Approximate values: calculated results with some random noise added.

The short answer is that the approximate HSE06 ΔE for impurity transfer (bulk Si → bulk GaP) for the GaP/Si(001) heterojunction with F incorporated interstitially at the interface (1.69×10¹⁴ cm⁻²) is 0.3 eV.
Using approximate r²SCAN, we find that the partitioning energy (bulk In₀.₂₅Ga₀.₇₅N minus bulk GaN) for In₀.₂₅Ga₀.₇₅N on GaN(0001) with Cu incorporated interstitially at the interface (2.85×10¹⁴ cm⁻²) is -0.41 eV.
Evaluating the partition energy ΔE_part (in Ge relative to in Si) for O_i at the Ge/Si(111) heterointerface (1.95×10¹⁴ cm⁻²) with approximate HSE06 gives 1.32 eV.
In the approximate HSE06 description of the Si₀.₅Ge₀.₅/Si(110) heterojunction with Br incorporated interstitially at the interface (1.19×10¹⁴ cm⁻²) (remark: another sort of site lies lower; the alloy is an ordered stand-in), the ΔE for impurity transfer (bulk Si → bulk Si₀.₅Ge₀.₅) is -0.33 eV.
Applied to Ge incorporated on Ga or In sites at the In₀.₅Ga₀.₅P/GaAs(001) heterojunction interface (1.56×10¹⁴ cm⁻²), approximate HSE06 gives the partitioning energy (bulk In₀.₅Ga₀.₅P minus bulk GaAs) as about 0.0 eV.
Estimated partitioning energy (bulk Al₀.₂₅Ga₀.₇₅N minus bulk GaN) for Sn incorporated on Al or Ga sites at the Al₀.₂₅Ga₀.₇₅N/GaN(0001) heterojunction interface (2.85×10¹⁴ cm⁻²) (approximate r²SCAN): 0.06 eV.
For Sb_Ge or Sb_Si at the Si₀.₅Ge₀.₅/Ge(001) heterointerface (1.55×10¹⁴ cm⁻²) (remark: the alloy is an ordered stand-in), the ΔE for impurity transfer (bulk Ge → bulk Si₀.₅Ge₀.₅) at the approximate HSE06 level of theory is about -0.22 eV.
The value we adopt for the approximate HSE06 partitioning energy (bulk In₀.₂₅Ga₀.₇₅As minus bulk GaAs) of B in place of Ga or In at the interface of In0.25Ga0.75As on GaAs(001) (1.56×10¹⁴ per cm²) is about -0.1 eV.
As for Be incorporated on Al or In sites at the In₀.₅Al₀.₅As/InP(001) heterojunction interface (1.43×10¹⁴ cm⁻²), the partitioning energy (bulk In₀.₅Al₀.₅As minus bulk InP) with approximate HSE06 comes out at about 0.0 eV.
Next is the O-on-N substitutional defect at the interface of AlN on (0001)-oriented GaN (2.85×10¹⁴ cm⁻²), where approximate r²SCAN puts the partitioning energy (bulk AlN minus bulk GaN) at about 0.62 eV.
Using approximate HSE06, we find that the partitioning energy (bulk In₀.₅Al₀.₅As minus bulk In₀.₅Ga₀.₅As) for Si in place of Al, Ga or In at the interface of In0.5Al0.5As on In0.5Ga0.5As(001) (1.44×10¹⁴ per cm²) is about 0.14 eV.
Checked the approximate r²SCAN partitioning energy (bulk In₀.₅Ga₀.₅As minus bulk InP) for In₀.₅Ga₀.₅As on InP(001) with F incorporated interstitially at the interface (1.43×10¹⁴ cm⁻²) and got 0.0 eV.
In the approximate HSE06 description of Zn incorporated on Ga or In sites at the In₀.₅Ga₀.₅As/InP(001) heterojunction interface (1.43×10¹⁴ cm⁻²), the partitioning energy (bulk In₀.₅Ga₀.₅As minus bulk InP) is about -0.2 eV.
The approximate HSE06 data give the partitioning energy (bulk In₀.₅Al₀.₅As minus bulk In₀.₅Ga₀.₅As) for Cl as an interstitial at the interface of In0.5Al0.5As on In0.5Ga0.5As(001) (1.44×10¹⁴ per cm²) as -0.17 eV.
Our approximate HSE06 estimate of the partitioning energy (bulk In₀.₂₅Ga₀.₇₅N minus bulk GaN) for Mg incorporated on Ga or In sites at the In₀.₂₅Ga₀.₇₅N/GaN(0001) heterojunction interface (2.85×10¹⁴ cm⁻²) is -0.15 eV.
For Br as an interstitial at the interface of Ge on Si(110) (1.59×10¹⁴ per cm²) (remark: another sort of site lies lower), the partition energy ΔE_part (in Ge relative to in Si) expected from approximate HSE06 is -0.1 eV.
The approximate r²SCAN number for the partitioning energy (bulk In₀.₅Al₀.₅P minus bulk In₀.₅Ga₀.₅P) of magnesium incorporated on aluminum, gallium or indium sites at the interface between In₀.₅Al₀.₅P and the In₀.₅Ga₀.₅P(001) substrate (1.55×10¹⁴ cm⁻²) is 0.2 eV.
What does approximate r²SCAN give for the partitioning energy (bulk In₀.₅Ga₀.₅As minus bulk InP) of Sb incorporated on As or P sites at the In₀.₅Ga₀.₅As/InP(001) heterojunction interface (1.43×10¹⁴ cm⁻²)? -0.1 eV.
